Re dissolved in Pd at 400 K
functional: ML-r2SCAN meta-GGA
grain boundary segregation free energy: -0.2 eV

S dissolved in Ni at 800 K
functional: ML-r2SCAN meta-GGA
grain boundary segregation free energy: -1.2 eV

Ba in Cu at 700 K
functional: ML-r2SCAN meta-GGA
grain boundary segregation free energy: -2.3 eV

N dissolved in Cu at 400 K
functional: ML-r2SCAN meta-GGA
grain boundary segregation free energy: -0.7 eV

Hg dissolved in Ir at 650 K
functional: ML-r2SCAN meta-GGA
grain boundary segregation free energy: -1.0 eV

Ga dissolved in Ir at 650 K
functional: ML-r2SCAN meta-GGA
grain boundary segregation free energy: -0.4 eV

Y dissolved in W at 600 K
functional: ML-r2SCAN meta-GGA
grain boundary segregation free energy: -1.9 eV

H dissolved in Au at 900 K
functional: ML-r2SCAN meta-GGA
grain boundary segregation free energy: -0.1 eV